Surrogate-model predictions for real and hypothetical materials (not calculations)

Calculations on nitrogen substituting for selenium in GeSe₂ (germanium diselenide) (I4̄2d) with ML-DFT-HSE06 (remark: further charges may be stable) yield a transition level ε(1−/0) measured from the VBM of 0.54 eV.
Calculations on fluorine substituting for sulfur in BeAg₂SiS₄ (Pc) with ML-DD-RSH-CAM (remark: further charges may be stable) yield a transition level ε(1−/0) measured from the VBM of 2.58 eV.
Calculations on magnesium substituting for gallium in GaP (gallium(III) phosphide) (F4̄3m) with ML-DFT-HSE06 (remark: further charges may be stable) yield a transition level ε(1−/0) measured from the VBM of 0.05 eV.
With ML-r2SCAN+rVV10 with HSE06 band edges, we obtain for bismuth substituting for antimony in K₃Sb (potassium antimonide) (Fm3̄m) (remark: further charges may be stable) a transition level ε(1−/0) measured from the VBM of 1.64 eV.
With ML-DD-RSH-CAM, we obtain for N on Se's site in Fr3PaSe4 (Cmmm) (remark: further charges may be stable) a transition level ε(1−/0) measured from the VBM of 1.19 eV.
Calculations on O on Mg's site in Mg3Zn2O5 (C2/m) with ML-DFT-HSE06 (remark: further charges may be stable) yield a transition level ε(1−/0) measured from the VBM of 2.27 eV.
Calculations on the phosphorus vacancy in HgP₂ (Pna2₁) with ML-DFT-HSE06 (remark: further charges may be stable) yield a transition level ε(1−/0) measured from the VBM of 0.85 eV.
Calculations on strontium substituting for lanthanum in La₂O₃ (lanthana) (P3̄m1) with ML-DFT-HSE06 (remark: further charges may be stable) yield a transition level ε(1−/0) measured from the VBM of 0.58 eV.
Calculations on nitrogen substituting for selenium in InCd₂AgSe₄ (I4̄2m) with ML-DD-RSH-CAM (remark: further charges may be stable) yield a transition level ε(1−/0) measured from the VBM of 0.56 eV.
With ML-DD-RSH-CAM, we obtain for N on Se's site in BaLaAuSeS2 (Cmcm) (remark: further charges may be stable) a transition level ε(1−/0) measured from the VBM of 0.79 eV.
With ML-DFT-HSE06, we obtain for nitrogen substituting for antimony in Ga₈SbAs₇ (F4̄3m) (remark: further charges may be stable) a transition level ε(1−/0) measured from the VBM of 1.11 eV.
With ML-r2SCAN with HSE06 band edges, we obtain for lithium substituting for cadmium in Suzuki-type CdNa₆Cl₈ (remark: further charges may be stable) a transition level ε(1−/0) measured from the VBM of 1.24 eV.
With ML-DFT-r2SCAN, we obtain for nitrogen substituting for oxygen in Y₂O₃ (yttria) (Ia3̄) (remark: further charges may be stable) a transition level ε(1−/0) measured from the VBM of 2.36 eV.
Calculations on gallium substituting for oxygen in cuprite copper(I) oxide with ML-DFT-HSE06 (remark: further charges may be stable) yield a transition level ε(1−/0) measured from the VBM of 1.21 eV.
With ML-r2SCAN with HSE06 band edges, we obtain for the oxygen self-interstitial in AlB₃O₆ (aluminum metaborate) (P6₃/mmc) (remark: further charges may be stable) a transition level ε(1−/0) measured from the VBM of 2.62 eV.
Calculations on lithium substituting for magnesium in MgCu₂SiSe₃S (Cm) with ML-DFT-HSE06 (remark: further charges may be stable) yield a transition level ε(1−/0) measured from the VBM of 0.10 eV.
Calculations on phosphorus substituting for selenium in SnCdCu₂Se₂S₂ (Fmm2) with ML-r2SCAN with HSE06 band edges (remark: further charges may be stable) yield a transition level ε(1−/0) measured from the VBM of 0.29 eV.
With ML-r2SCAN+rVV10 with HSE06 band edges, we obtain for cobalt substituting for tin in SnAu₂BaS₄ (C222₁) (remark: further charges may be stable) a transition level ε(1−/0) measured from the VBM of 0.24 eV.
With ML-DFT-HSE06, we obtain for lead substituting for bismuth in BiLiSe₂ (R3̄m) (remark: further charges may be stable) a transition level ε(1−/0) measured from the VBM of 0.07 eV.
With ML-r2SCAN with HSE06 band edges, we obtain for the oxygen vacancy in La₂Ca₃Si₃O₁₂ (Ia3̄d) (remark: further charges may be stable) a transition level ε(1−/0) measured from the VBM of 5.69 eV.
With ML-DFT-HSE06, we obtain for potassium substituting for barium in InBaLiS₃ (Imm2) (remark: further charges may be stable) a transition level ε(1−/0) measured from the VBM of 0.28 eV.
With ML-DFT-HSE06, we obtain for Mg on Ca's site in BaCa2Si3O9 (P-1) (remark: further charges may be stable) a transition level ε(1−/0) measured from the VBM of 6.12 eV.
Calculations on V on Na's site in Cs2NaErCl6 (Fm-3m) with ML-r2SCAN+rVV10 with HSE06 band edges (remark: further charges may be stable; 4f levels left out) yield a transition level ε(1−/0) measured from the VBM of 6.13 eV.
With ML-DFT-HSE06, we obtain for samarium substituting for thorium in ThNBr (thorium nitride bromide) (P4/nmm) (remark: further charges may be stable; 4f levels left out) a transition level ε(1−/0) measured from the VBM of 0.35 eV.
Calculations on the oxygen vacancy in SrO₃ (P4̄2₁m) with ML-r2SCAN with HSE06 band edges (remark: further charges may be stable) yield a transition level ε(1−/0) measured from the VBM of 2.77 eV.
Calculations on antimony substituting for tellurium in Cd₃ZnTe₄ (P4̄3m) with ML-DFT-HSE06 (remark: further charges may be stable) yield a transition level ε(1−/0) measured from the VBM of 0.40 eV.
With ML-DFT-HSE06, we obtain for bismuth substituting for silicon in Ca₂SiSe₄ (Pnma) (remark: further charges may be stable) a transition level ε(1−/0) measured from the VBM of 1.48 eV.
With ML-DFT-HSE06, we obtain for I on S's site in Rb2AgNbS4 (Fddd) (remark: further charges may be stable) a transition level ε(1−/0) measured from the VBM of 2.87 eV.
With ML-DFT-HSE06, we obtain for the oxygen self-interstitial in dolomite-type MgSnB₂O₆ (remark: further charges may be stable) a transition level ε(1−/0) measured from the VBM of 3.44 eV.
With ML-r2SCAN with HSE06 band edges, we obtain for indium substituting for zinc in ZnBa₂Si₂O₇ (C2/c) (remark: further charges may be stable) a transition level ε(1−/0) measured from the VBM of 4.83 eV.
Calculations on lithium substituting for strontium in Lu₄SrO₇ (C2/c) with ML-r2SCAN with HSE06 band edges (remark: further charges may be stable) yield a transition level ε(1−/0) measured from the VBM of 1.08 eV.
Calculations on a sulfur antisite on the calcium site in Ca₉Li₂NaSi₃S₉ (I4̄3m) with ML-r2SCAN with HSE06 band edges (remark: further charges may be stable) yield a transition level ε(1−/0) measured from the VBM of 1.01 eV.